Approximate values from a learned model for real and hypothetical materials (not simulated directly)

ML-DFT-r2SCAN run on Ta2Nb2In3 in C2/m finished: R at λ = 550 nm = 52.1 %
ML-DFT-r2SCAN run on ZrMnPdAg in P4mm finished: K = 118 GPa
ML-r²SCAN+rVV10 run on Ir(111) on LiYF4(112) (scheelite structure) (remark: this method failed a lab check) finished: θc = 145 deg
ML-DFT-r2SCAN run on CaCuSbTe3 in P21/m finished: Poisson ratio (ν) = 0.293